Estimated by a model fitted to DFT

cubic Sc₂O₃, N-for-O substitution next to a La-for-Sc substitution
functional: ML-predicted HSE06 hybrid DFT
remark: shallow levels aren't counted
E(+/0) - E_VBM: 2.04 eV

AlN, Ti-for-Al substitution next to a Fe-for-Al substitution
functional: ML-HSE06 hybrid DFT
pairing energy for Fe_Al′ + Ti_Al• -> (Fe_Al–Ti_Al)× (energy released on pairing): 0.85 eV

C [Fd3̄m], Na interstitial defect next to a C self-interstitial
functional: ML-estimated HSE06 hybrid DFT
pairing energy for Cᵢ× + Naᵢ• -> (Cᵢ–Naᵢ)• (energy released on pairing): 1.38 eV

InP, O-for-P substitution next to a Hf-for-In substitution
functional: ML-estimated HSE06 hybrid DFT
pairing energy for neutral pair from neutral constituents (energy released on pairing): 0.63 eV

4H-SiC, H interstitial defect next to a Zn-for-Si substitution
functional: ML-HSE06 hybrid DFT
pairing energy for Zn_Si′ + Hᵢ• -> (Zn_Si–Hᵢ)× (energy released on pairing): 1.68 eV

hexagonal BN, Se-for-N substitution next to a C-for-N substitution
functional: surrogate HSE06 hybrid DFT
pairing energy for Fermi energy at the valence band edge (energy released on pairing): 0.07 eV

AlAs, Mn-for-Al substitution next to a B-for-Al substitution
functional: estimated HSE06 hybrid DFT
remark: shallow levels aren't counted
E(0/-) - E_VBM: 0.89 eV

m-HfO₂, Ni interstitial defect next to a Ti-for-Hf substitution
functional: ML-estimated HSE06 hybrid DFT
remark: shallow levels aren't counted
E(2+/+) - E_VBM: 2.28 eV

corundum Al₂O₃, diffusion of interstitial Mg, q=0
functional: estimated r2SCAN meta-GGA
migration barrier: 1.82 eV

Ge, H interstitial defect next to substitutional Fe
functional: ML-estimated HSE06 hybrid DFT
remark: shallow levels aren't counted
E(+/-) - E_VBM: 0.41 eV

Si, substitutional Ga next to substitutional Al
functional: surrogate HSE06 hybrid DFT
pairing energy for Al_Si′ + Ga_Si′ + 2 h⁺ -> (Al_Si–Ga_Si)× (energy released on pairing): 0.6 eV

m-ZrO₂, Be-for-Zr substitution next to a Be-for-Zr substitution
functional: ML-predicted HSE06 hybrid DFT
pairing energy for Be_Zr′ + Be_Zr× -> (Be_Zr–Be_Zr)′ (energy released on pairing): 1.61 eV

ordered Hf₀.₅Zr₀.₅O₂ [Pc], W-for-Hf substitution next to a Ge-for-Zr substitution, ordered alloy
functional: ML-estimated HSE06 hybrid DFT
remark: shallow levels aren't counted
E(3-/4-) - E_VBM: 5.19 eV

HfSiO₄ [I4₁/amd], Sn-for-Si substitution next to a Be-for-Si substitution
functional: estimated HSE06 hybrid DFT
pairing energy for Fermi energy at mid-gap (energy released on pairing): 0.15 eV

fluorite-type CaF₂, diffusion of interstitial Ga, q=+1
functional: ML-HSE06 hybrid DFT
migration barrier: 1.07 eV

anatase (TiO₂), Li-for-Ti substitution next to a Ga-for-Ti substitution
functional: surrogate HSE06 hybrid DFT
pairing energy for Ga_Ti′ + Li_Ti′ -> (Ga_Ti–Li_Ti)′′ (energy released on pairing): 0.28 eV